Estimated by a model fitted to DFT

monoclinic HfO2, interstitial H atom and the P-on-Hf substitution side by side
functional: ML-HSE06
remark: shallow levels aren't counted
ε(-2/-4) − E_V: 5.31 eV

alpha-Al2O3, H_i interstitial beside substitutional Se on the O sublattice
functional: ML-predicted HSE06
remark: shallow levels aren't counted
transition level above valence band (+2/+1): 1.28 eV

orthorhombic Si2N2O, interstitial Cr next to interstitial Si
functional: ML-predicted HSE06
remark: shallow levels aren't counted
transition level above valence band (+3/+2): 1.35 eV

HfZrO4 (space group Pc), nearest-neighbor pair of a Sb_Hf substitution and substitutional C on the O sublattice, an ordered alloy
functional: ML-HSE06
remark: shallow levels aren't counted
location of ε(+5/+3) above the valence band edge: 2.52 eV

zinc-blende GaAs, one Se atom in place of a host As atom adjacent to a vacant Ga site
functional: estimated HSE06
remark: shallow levels aren't counted
E(-1/-2) − E_VBM: 0.45 eV

wurtzite BeO, first-neighbour pair formed by one Fe atom in an interstitial position and B at a site normally held by Be
functional: surrogate HSE06
remark: shallow levels aren't counted
position of the +1/-1 level above the VBM: 6.91 eV

zinc-blende InP (space group F-43m), 1NN complex of the P vacancy with a single Ag atom replacing In
functional: ML-HSE06
remark: shallow levels aren't counted
transition level above valence band (+1/-1): 0.71 eV

4H-SiC, N_C-Sb_C pair
functional: ML-HSE06
remark: shallow levels aren't counted
+2/+1 thermodynamic level (from VBM): 2.72 eV

silicon, nearest-neighbor pair of interstitial sodium and an extra, interstitial cobalt atom
functional: ML-HSE06
remark: shallow levels aren't counted
thermodynamic +1/0 level above the valence band: 1.02 eV

β-trisilicon tetranitride, Si-site Al complexed with a vanadium interstitial defect
functional: ML-predicted HSE06
remark: shallow levels aren't counted
trap level Et − Ev (0/-): 4.36 eV

rutile (TiO2), Hf on Ti's site next to interstitial Mn
functional: ML-estimated HSE06
remark: shallow levels aren't counted
energy of the +1/0 transition above the valence band top: 2.8 eV

zinc-blende CdTe (space group F-43m), nearest-neighbour pair of Cl on the Te sublattice and B occupying one Cd site
functional: surrogate HSE06
remark: shallow levels aren't counted
+2/0 charge-state transition energy above the VBM: 1.29 eV

rhombohedral LaAlO3 (space group R-3c), Ag_Al substitutional defect as a nearest neighbour of a single Be atom replacing La
functional: surrogate HSE06
remark: shallow levels aren't counted
transition level for -2/-3 relative to the VBM: 1.88 eV

m-ZrO2, interstitial Cr atom and Na occupying one Zr site on neighbouring sites
functional: ML-HSE06
remark: shallow levels aren't counted
transition level above valence band (+3/+2): 0.29 eV

hafnon, HfSiO4, magnesium at a silicon site next to tantalum substituting for hafnium
functional: estimated HSE06
remark: shallow levels aren't counted
thermodynamic -2/-3 level above the valence band: 6.53 eV

diamond (C), Sn_C-F_i pair
functional: ML-predicted HSE06
remark: shallow levels aren't counted
energy of the 0/-1 transition above the valence band top: 1 eV

β-Ga2O3, Cu on Ga's site next to interstitial N
functional: estimated HSE06
remark: shallow levels aren't counted
ε(+2/+1) above the valence band maximum: 0.87 eV

zinc-blende GaSb, interstitial Ga in the first coordination shell of one C atom in place of a host Sb atom
functional: ML-HSE06
remark: shallow levels aren't counted
+2/0 level relative to the VBM: 0.15 eV

quartz (SiO2) (space group P3221), C at a site normally held by O in the first coordination shell of an interstitial Si atom
functional: estimated HSE06
remark: shallow levels aren't counted
ε(+2/+1) − E_V: 2.02 eV

B4 ZnO, Na_Zn-Ni_Zn complex
functional: surrogate HSE06
remark: shallow levels aren't counted
transition level above valence band (+1/0): 0.53 eV

zinc-blende SiGe (space group F-43m), C_Ge substitutional defect paired with a vacancy on the Ge sublattice at nearest-neighbour distance, an ordered alloy
functional: ML-HSE06
remark: shallow levels aren't counted
energy of the 0/-1 transition above the valence band top: 0.49 eV

bixbyite Sc2O3, substitutional fluorine on the oxygen sublattice beside barium substituting for scandium
functional: ML-HSE06
remark: shallow levels aren't counted
E(+1/0) − E_VBM: 0.91 eV

wurtzite AlN (space group P63mc), substitutional carbon on the nitrogen sublattice next to manganese at an aluminum site
functional: ML-estimated HSE06
remark: shallow levels aren't counted
ε(0/-1) referenced to the valence band edge: 2.3 eV

bixbyite Y2O3, Cd_Y-Ni_Y complex
functional: ML-estimated HSE06
remark: shallow levels aren't counted
ε(-3/-4) above the valence band maximum: 5.39 eV